Surrogate-model predictions

| compound | symmetry | system | functional | remark | result |
|---|---|---|---|---|---|
| zinc-blende ZnSe | No. 216 | Ti_Zn-Zr_Zn pair | ML-HSE | shallow levels aren't counted | trap level E_t − E_v (+2/+1) 1.86 eV |
| zinc-blende InP | - | Ga_P-Re_In pair | estimated HSE | shallow levels aren't counted | trap level E_t − E_v (+1/0) 0.43 eV |
| alpha-quartz SiO2 | No. 154 | Mg_Si-Cu_i pair | ML-estimated HSE | shallow levels aren't counted | trap level E_t − E_v (+1/0) 2.43 eV |
| wurtzite BeO | No. 186 | Ti_Be-Vac_Be pair | ML-predicted HSE | shallow levels aren't counted | trap level E_t − E_v (+1/0) 1.25 eV |
| polar orthorhombic HfO2 | No. 29 | Ba_Hf-Cu_Hf pair | ML-estimated HSE | shallow levels aren't counted | trap level E_t − E_v (−4/−5) 3.34 eV |
| cubic diamond (C) | - | As_C-Ni_i pair | ML-HSE | shallow levels aren't counted | trap level E_t − E_v (+1/0) 2.64 eV |
| wurtzite GaN | P63mc | F on N's site next to Mo on Ga's site | ML-estimated HSE | shallow levels aren't counted | trap level E_t − E_v (+4/+3) 0.65 eV |
| B1 MgO | - | Sc_Mg-Sn_Mg pair | ML-predicted HSE | shallow levels aren't counted | trap level E_t − E_v (+1/0) 5.88 eV |